Machine-learning estimates, not calculations

formula & system & theory & pair binding energy for Fermi energy at mid-gap (positive = bound) [eV] \\
\hline
4H-SiC & S-on-C substitution neighboring a Na interstitial ($\mathrm{S_{C}}$–$\mathrm{Na_{i}}$) & ML-HSE06 & -0.91 \\